Properties predicted by machine learning for possibly hypothetical materials (not calculations).

| formula | symmetry | method | electron band mass [m₀] |
|---|---|---|---|
| Sr2AgFeO2S2 | P-1 | ML-r2SCAN | 19.9 |
| Li4FeRh3O8 | I41md | ML-r2SCAN | 9.0 |